# Learned estimates of DFT results (not simulated directly)

compound, method, remark, static dielectric constant
32.5B₂O₃-30.1Sc₂O₃-37.4SiO₂ glass (mol%), ML-r2SCAN, a learned potential made the glass, 8.2
amorphous Ge18S82, ML-r2SCAN, a learned potential made the glass, 5.16
amorphous In75Y25 oxide, ML-r2SCAN, a learned potential made the glass, 16.7
88.3SiO₂-7.8Al₂O₃-3.9P₂O₅ glass (mol%), ML-r2SCAN, a learned potential made the glass, 4.07
72.6SiO₂-27.4Y₂O₃ glass (mol%), ML-r2SCAN, a learned potential made the glass, 9.6
41ZnO-29SnO₂-21GeO₂-9SiO₂ glass (mol%), ML-r2SCAN, a learned potential made the glass, 11.8
40.3B₂O₃-27.7Al₂O₃-16.8TiO₂-15.1SiO₂ glass (mol%), ML-r2SCAN, a learned potential made the glass, 5.91
amorphous Te48Zn20Sn16Hf16 oxide, ML-r2SCAN, a learned potential made the glass, 16.4